Rough figures, taken from calculations and perturbed at random

bulk 2H-MoS2, single S vacancy and Ti substituting for Mo on neighbouring sites / approximate HSE06 / ε(-1/-2) measured down from the conduction band edge 0.75 eV
monoclinic HfO2, Y at a site normally held by Hf and N at a site normally held by O on neighbouring sites / approximate HSE06 (remark: the host may rearrange around N_O–Y_Hf(+2); the host may rearrange around N_O–Y_Hf(+1)) / distance of the +2/+1 level below the conduction band 4.14 eV
beta-Si3N4 [P63/m], C-on-N substitution and a single Mg atom replacing Si on neighbouring sites / approximate HSE06 (remark: C_N–Mg_Si can rearrange into a lower defect) / +1/0 thermodynamic level below the CBM 4.81 eV
α-GaN, single Cd atom replacing Ga in the first coordination shell of a single C atom replacing N / approximate HSE06 (remark: C_N–Cd_Ga(+4) may not be converged) / CBM-referenced depth of ε(+4/+2) 2.64 eV
α-quartz SiO2, Sn substituting for Si immediately neighbouring an interstitial F atom / approximate HSE06 (remark: Sn_Si–F_i(+1) can rearrange into a lower defect; Sn_Si–F_i can rearrange into a lower defect; the host may rearrange around Sn_Si–F_i(+1)) / E_C − ε(+1/0) 6.93 eV
MgO [Fm-3m], Mg vacancy / approximate HSE06 / +2/+1 level below the conduction band minimum 6.68 eV
C [Fd-3m], complex of As substituting for C and S in place of one C atom / approximate HSE06 (remark: As_C–S_C(+1) has rearranged away from the named sites; the host may rearrange around As_C–S_C(+1); As_C–S_C(0) has rearranged away from the named sites; the host may rearrange around As_C–S_C(0)) / distance of the +1/0 level below the conduction band 2.87 eV
zinc-blende InP [F-43m], P substituting for In / approximate HSE06 / transition level below conduction band (+1/0) 0.47 eV
anatase TiO2, extra H atom between lattice sites with Mg on the Ti sublattice as its nearest neighbour / approximate HSE06 (remark: the host may rearrange around Mg_Ti–H_i(+1)) / E_C − ε(+1/-1) 3.02 eV